formula	symmetry	case	theory	VBM depth below vacuum [eV]
MnC2S4·2H2O(001) slab	C2/c	from the bulk band edges	ML-HSE06 hybrid DFT	6.09
ordered CaMg0.375Zn1.625O3(110) slab	P2_1/c	from the bulk band edges	ML-r2SCAN meta-GGA	5.14
Cr2O(PO4)	Pnma	(011) surface, from the bulk band edges	ML-r2SCAN+U	5.23
ordered BeSnAs1.5P0.5(30-1) slab	C2	from the bulk band edges	ML-r2SCAN meta-GGA	5.15